# Approximate values from a learned model for possibly hypothetical materials (not calculations)

non-crystalline BaO-doped La2O3 (19.8 mol% BaO) by ML-r2SCAN+rVV10 (remark: a learned potential made the glass) -> mass per unit volume 6.0 g/cc
α-CaF2, As on the F site (AsF) by ML-r2SCAN with HSE06 band edges (remark: further charges may be stable) -> E(+1/0) - E_VBM 4.0 eV